{"compound": "Ge0.3S0.29Se0.22Te0.19 glass", "method": "ML-r2SCAN+rVV10", "remark": "a learned potential made the glass", "gravimetric density [g/cm³]": 3.94}
{"compound": "As1 Ge2 P3 Zn2", "space_group": "No. 5", "system": "arsenic monovacancy (V_As)", "method": "ML-r2SCAN with HSE06 band edges", "remark": "further charges may be stable", "ε(0/1−) − Ev [eV]": 0.64}
{"compound": "Cu4 Tm1 Zn1", "space_group": "No. 216", "method": "ML-r²SCAN", "unscreened plasma frequency [eV]": 4.82}
{"compound": "Ag2 Ca2 Se5 Th1(1-10)", "space_group": "No. 2", "method": "ML-r2SCAN+rVV10", "ionisation energy [eV]": 5.33}
{"compound": "Al1 Ge1 Mg4 Pt2(11-22)", "space_group": "No. 187", "method": "ML-r²SCAN", "work function [eV]": 3.79}
{"compound": "Ca1 Pb4 S5", "space_group": "No. 139", "method": "ML-r2SCAN+rVV10", "incompressibility [GPa]": 61}
{"compound": "Al15 Ga15 Ir2 Ti3 Zn7", "space_group": "No. 186", "method": "ML-r²SCAN", "modulus of elasticity in shear [GPa]": 52}
{"compound": "non-crystalline Ni0.84Pd0.16", "method": "ML-r²SCAN", "remark": "a learned potential made the glass; the modulus is about 15% above a fully relaxed glass's", "modulus of elasticity in tension [GPa]": 117}
{"compound": "NbPt2/Ge(001) Schottky contact", "method": "ML-r2SCAN with HSE06 band edges", "remark": "this method failed a lab check", "n-type Schottky barrier [eV]": 0.61}
{"compound": "Al0.25Ga0.75As0.0625Sb0.9375/AlAs heterojunction, (110) orientation, at the in-plane lattice constant of Hg0.3125Mg0.6875Se", "method": "ML-HSE06 with spin–orbit coupling", "remark": "this method failed a lab check", "CBO (second layer relative to the first layer) [eV]": -0.29}
{"compound": "Bi3SbPd4Se12", "space_group": "P21", "method": "ML-r2SCAN+rVV10", "remark": "without LO-TO splitting", "highest Γ-point phonon frequency [cm⁻¹]": 242}
{"compound": "F1 O1 Y1", "space_group": "No. 14", "system": "substitutional nitrogen on the oxygen site (N_O)", "method": "ML-DD-RSH-CAM", "remark": "further charges may be stable", "ε(0/1−) − Ev [eV]": 4.08}